Machine-learning estimates, not calculations

| Formula | Symmetry | Case | Method | Result |
|---|---|---|---|---|
| zinc-blende GaAs | - | nearest-neighbour configuration of Be at a site normally held by Ga and the F-on-As substitution | ML-HSE06 | fixed-charge binding energy for Be_Ga(-1) + F_As(0) → Be_Ga–F_As(-1) 0.52 eV |
| C-type Y2O3 | - | W-on-Y substitution and Hf substituting for Y on neighbouring sites | ML-estimated HSE06 | binding energy (positive if they attract) (Hf_Y(+1) + W_Y(+2) → Hf_Y–W_Y(+3)) -0.24 eV |
| hexagonal La2O3 | - | Cu on the La sublattice next to a single H interstitial | surrogate HSE06 | fixed-charge binding energy (q = +1) 0.82 eV |
| wurtzite GaN | - | Br at a N site next to Te at a N site | estimated HSE06 | binding energy in the neutral charge state 0.13 eV |
| HfSiO4 | I41/amd | Cu on Si's site next to La on Hf's site | ML-estimated HSE06 | pair binding energy (Cu_Si(-3) + La_Hf(-1) → Cu_Si–La_Hf(-4)) -0.84 eV |
| In0.5Ga0.5As, with In and Ga in alternate (001) planes (the real alloy is mostly random) | - | single As vacancy as a nearest neighbour of Ca substituting for Ga | ML-HSE06 | binding energy (positive if they attract) (between neutral defects) 1.51 eV |
| zinc-blende InP | - | Hf atom occupying an In site next to a Cu_i interstitial | ML-estimated HSE06 | binding energy of the neutral pair -0.25 eV |
| β-Si3N4 | - | carbon in place of one nitrogen atom next to strontium replacing a silicon atom | surrogate HSE06 | binding energy (attraction positive) for C_N(0) + Sr_Si(-1) → C_N–Sr_Si(-1) 1.35 eV |
| InGaZnO4 | P2/m | La substituting for Ga directly beside Sn substituting for Ga, an ordered alloy | estimated HSE06 | binding energy for all-neutral constituents 0.04 eV |
| ceria (CeO2) | Fm-3m | complex of a silver atom occupying a cerium site and niobium at a cerium site | ML-HSE06 | binding energy (attraction positive) for Ag_Ce(-3) + Nb_Ce(0) → Ag_Ce–Nb_Ce(-3) 0.4 eV |
| θ-Al2O3 | - | Al vacancy adjacent to Se at a site normally held by O | surrogate HSE06 | charge-neutral pair binding energy 5.21 eV |
| 4H-SiC | - | Mn_Si-P_Si complex | ML-predicted HSE06 | binding energy of the neutral pair 2.23 eV |
| CaF2 | Fm-3m | 1NN complex of Sc substituting for Ca with one Cd atom in place of a host Ca atom | ML-predicted HSE06 | binding energy at E_F = the conduction band's bottom -0.28 eV |
| monoclinic ZrO2 | - | nearest-neighbor pair of Si in place of one O atom and substitutional Hf on the Zr sublattice | ML-estimated HSE06 | binding energy (attraction positive) for Hf_Zr(0) + Si_O(+6) → Hf_Zr–Si_O(+6) 0.18 eV |
| wurtzite ZnO | - | one Sr atom in place of a host Zn atom and the Be_i defect side by side | ML-predicted HSE06 | binding energy in the neutral charge state 0.18 eV |
| diamond cubic Si | - | interstitial Cu in the first coordination shell of a single Pd atom replacing Si | ML-HSE06 | binding energy for all-neutral constituents 1.05 eV |